{"formula": "MoO2F", "sg": "P3_121, #152", "xc": "ML-r²SCAN+rVV10", "remark": "without LO-TO splitting", "highest zone-center phonon frequency [cm-1]": 859}